| Crystal | Space group | Theory | Electronic permittivity |
|---|---|---|---|
| RuS$_{2}$ | Pmma | ML-DFT (r2SCAN) | 15 |